However they are worded, all statements below give machine-learned estimates of the named method's results, not calculations or measurements. Some random noise has been added.

This section concerns TiN(001) in contact with Mo2C(111) (ζ-Fe2N structure) across an interface containing a sheet density of 1.4e15 Mn atoms per cm² (remark: this method has passed no lab check, and failed one on pairs that react), whose relaxed work of separation in ML-estimated r2SCAN+rVV10 is 4.52 J/m².
Using ML-estimated r2SCAN, we find that the work of separation (relaxed, with the impurity staying on whichever surface gives the lower energy) for Ni(111) bonded to polar orthorhombic hafnia-type ZrO2(100) with 1/3 ML of C in between (remark: not checked against measurements) is 1.28 J/m2.
The ML-estimated r2SCAN result for the relaxed work of separation of TaN(001) (rock salt structure) covered first with an amount of C equivalent to 0.81 ML and then with Ag(111) (remark: not checked against measurements) is 1.1 J/m².
As for the Ta(110)/Al2O3(100) (β-gallia structure) junction incorporating 0.56 ML of Cl (remark: not checked against measurements), the interfacial work of separation with ML-estimated r2SCAN comes out at about 0.11 J/m2.
When the Cu(001)/RuB2(110) (ruthenium diboride structure) stack with 0.86 ML of Cl between the layers (remark: not checked against measurements) is treated with ML-estimated r2SCAN, the relaxed separation work (lower of the values for leaving the impurity on the film or on the substrate) is about 2.12 J/m2.
